These calculated values have been blurred a little, so none is exact.

With approximate r2SCAN+rVV10 with HSE06 band edges, the conduction band offset ΔE$_{c}$ (positive if lower in Y$_{3}$Al$_{5}$O$_{12}$) for Pbcn Rh2S3(001) on Ia-3d Y3Al5O12(110) is about -3.74 eV.
With the approximate r2SCAN+rVV10 with HSE06 band edges functional, the valence band offset ΔE$_{v}$ (positive if lower in GeH) for germanium monohydride/Mo$_{x}$W$_{1-x}$Te$_{2}$ (x = 0.75) bilayer (remark: this method failed a lab check: barrier for holes) works out to -0.04 eV.
[approximate r2SCAN (VASP, relaxed)] The segregation energy ΔE$_{seg}$ vs. bulk for Se for Si in plane 1 (site 1, with 1 Co and 3 Si as neighbours) at a contact of amorphous Co0.50Si0.50 on Si, sample 2 is about -1.31 eV.
Modelling As on Ge's site next to N on O's site in rutile GeO2 (P42/mnm) (remark: As_Ge–N_O(+4) has rearranged away from the named sites; As_Ge–N_O(+4) may not be converged) with approximate PBE0, one finds that the (+/4+) thermodynamic transition level above the valence band edge is 0.7 eV.
The entry for S for Si in the film (site 1, with 4 Ti and 3 Si as neighbours) at a contact of amorphous Ti0.50Si0.50 on Si, wide sample 1 records the approximate r2SCAN (VASP, unrelaxed) n-SBH change as -0.10 eV.
Note that the approximate r2SCAN+rVV10 with HSE06 band edges conduction band offset ΔE$_{c}$ (positive if lower in phosphorene) for indium monoselenide/phosphorene bilayer is about -0.29 eV.
